| Compound | Space group | Functional | Estimated electronic band gap [eV] |
|---|---|---|---|
| Pd4Al2Au3Bi | P4mm | ML-r2SCAN+rVV10 | 0.00 |